Values estimated by a neural network for materials that may not exist (not simulated directly).

## SmAuIn (P1̄)
ML-r²SCAN results
E_form (SOC): -0.82 eV/atom